Surrogate-model predictions (not calculations):

With ML-r2SCAN+rVV10 shifted to the HSE06 gap, we obtain for SnMn3S7 (P1, no. 1) a Δn(589 nm) of 0.79. With ML-r2SCAN with HSE06 band edges, we obtain for the VRh3/diamond(110) contact (remark: this method failed a lab check) a Schottky barrier height for holes of 1.03 eV. Calculations on Cs2AsCl5 (I4mm, no. 107) with ML-r2SCAN+rVV10 yield a spin-orbit-corrected formation energy per atom of -1.64 eV/atom. Calculations on Mo2AgF6 (C2/m, no. 12) with ML-r2SCAN+U yield an elastic stiffness C11 of 54 GPa. With ML-r²SCAN, we obtain for Gd2Ta12Bi8Se17 (Pmmm) a P-wave velocity V_P of 3.34 km/s. With ML-r2SCAN+rVV10, we obtain for OsGaTe4 (Cmc21) a mass density of 8.01 g/cm3. With ML-r2SCAN+rVV10, we obtain for the HfZrO4(101) (P-1) [baddeleyite (-101)]/CdSe(110) (F-43m) interface a minimum distance across the interface d_min of 2.20 angstrom. Calculations on Na4GeTe4 (P-421c, no. 114) with ML-DD-r2SCANH with spin-orbit coupling yield a minimum direct energy gap less the fundamental gap with the dielectric-dependent hybrid DD-r²SCANH of 0.000 eV. With ML-r²SCAN, we obtain for Zn4Y (Cmcm, no. 63) a P-wave velocity V_P of 4.39 km/s. With ML-r²SCAN, we obtain for ZnIr5Nb4 (P4/mmm, no. 123) a 633 nm reflectance of 52.4 %. With ML-r2SCAN + spin-orbit coupling, we obtain for Ac6Cr2O15 (Ccc2) a conduction-band spin-splitting coefficient α of 0.0617 eV Å. With ML-r2SCAN shifted to the HSE06 gap, we obtain for KVO6Se (Pbcm, no. 57) an ideal solar cell efficiency for a 0.5 μm thick absorber with direct absorption only of 0.3 %. With ML-HSE06 + spin-orbit coupling, we obtain for In0.125Ga0.875As/Hg0.1875Zn0.1875Mg0.625S on GaAs(001) an estimated bandgap of the second layer of 3.04 eV. With ML-r²SCAN, we obtain for Ra4In2O (I41/amd) an elastic stiffness C11 of 48 GPa. Calculations on RuCo3B5 (Cm, no. 8) with ML-r²SCAN yield a mean imaginary dielectric constant ε₂ due to interband transitions at wavelengths of 800 to 2500 nm of 33.6. Calculations on Ra2CaWO6 (Cc) (at 300 K) with ML-r²SCAN yield a Γ_4ph as a percentage of Γ_total for heat-carrying phonons of 17.1.